These calculated values have been blurred a little, so none is exact

β-Ga2O3, vacancy on the oxygen site beside a titanium atom occupying a gallium site by approximate HSE06 → binding energy with the Fermi level at the conduction band's bottom -0.09 eV
α-GaN, Li on Ga's site next to Zn on Ga's site by approximate HSE06 → binding energy of the complex formed via Li_Ga(-1) + Zn_Ga(-1) → Li_Ga–Zn_Ga(-2) -0.11 eV
monoclinic ZrO2 (P21/c), N occupying one O site next to a single F interstitial by approximate HSE06 (remark: N_O–F_i can rearrange into a lower defect; F_i can rearrange into a lower defect) → complex binding energy with E_F at mid-gap -0.32 eV
m-HfO2, S on the O sublattice directly beside Zr occupying one Hf site by approximate HSE06 → binding energy associated with S_O(-1) + Zr_Hf(0) → S_O–Zr_Hf(-1) 0.1 eV